The numbers that follow are not calculations or measurements: all are machine-learned estimates of what the specified method would give. Some random noise has been added.

The entry for a single vanadium interstitial directly beside N at an interstitial site in bixbyite Y2O3 records the estimated HSE06 association energy (energy released on pairing, with all species neutral) as 5.7 eV.
We consider one Sc atom in place of a host Si atom and an extra Zn atom between lattice sites side by side in SiGe (F-43m), for which the estimated HSE06 defect-pair binding energy (all species neutral, positive for attraction) is about 3.70 eV.
Using estimated r2SCAN, we find that the bulk-to-interface transfer energy (dopant energy at the best interface site minus that in the semiconductor) for a substitutional Bi atom at the SiGe(001) face beneath a layer of Sc (hcp) (remark: an idealized interface) is -0.5 eV.
The estimated r2SCAN+rVV10 prediction for the relaxed adhesion energy (work per area to split the interface, minimized over which surface keeps the impurity) of Ru(0001) bonded to rock salt-type SrO(110) with Mn at a dose of 4.5e14 cm^-2 in between (remark: this method failed a lab check: a work of adhesion's change between two substrates) is 3.1 J/m².
